According to ML-HSE06, Cl on O's site in Ca2Ta2O7 (space group C2/m) (remark: further charges may be stable) has a (0/-1) CTL above the VBM of 5.41 eV.
At the ML-HSE06 level, a Pb atom occupying a Bi lattice site (PbBi) in trirutile magnesium bismuthate (remark: further charges may be stable) shows a (0/-1) CTL above the VBM of 0.56 eV.
According to ML-r²SCAN with HSE06 band edges, a Ni atom occupying an In lattice site (NiIn) in In₂S₃ (indium sulfide) (space group P6₁) (remark: further charges may be stable) has a (0/-1) CTL above the VBM of 1.08 eV.
According to ML-HSE06, a S atom occupying a F lattice site (SF) in SrClF (strontium fluorochloride) (space group P4/nmm) (remark: further charges may be stable) has a (0/-1) CTL above the VBM of 3.19 eV.
According to ML-r²SCAN+rVV10 with HSE06 band edges, a Rb-on-Te antisite (RbTe) in RbGdMnTe₃ (space group Cmcm) (remark: further charges may be stable) has a (0/-1) CTL above the VBM of 1.61 eV.
According to ML-HSE06, a Mo atom occupying a Ta lattice site (MoTa) in YTaO₄ (yttrium tantalate) (space group P2/c) (remark: further charges may be stable) has a (0/-1) CTL above the VBM of 4.11 eV.
At the ML-r²SCAN with HSE06 band edges level, an As vacancy (VAs) in AlGeAs (space group P3m1) (remark: further charges may be stable) shows a (0/-1) CTL above the VBM of 0.54 eV.
According to ML-HSE06, Mg on Al's site in CaAl2O4 (space group P21/c) (remark: further charges may be stable) has a (0/-1) CTL above the VBM of 1.29 eV.
According to ML-HSE06, a C atom occupying an O lattice site (CO) in Bi₂O₂(SO₄) (space group C2/c) (remark: further charges may be stable) has a (0/-1) CTL above the VBM of 2.05 eV.
According to ML-DD-RSH-CAM, a Rh atom occupying a Ga lattice site (RhGa) in Ga(IO₃)₃ (gallium iodate) (space group P6₃) (remark: further charges may be stable) has a (0/-1) CTL above the VBM of 4.31 eV.
According to ML-HSE06, a N atom occupying an O lattice site (NO) in Na₆CaMg₃Ta₂O₁₂ (space group C2/m) (remark: further charges may be stable) has a (0/-1) CTL above the VBM of 2.07 eV.
At the ML-HSE06 level, a Mg atom occupying an Al lattice site (MgAl) in Al₃Zn₆Si₅Ag₆Sb₃Te₁₅ (space group R3m) (remark: further charges may be stable) shows a (0/-1) CTL above the VBM of 0.04 eV.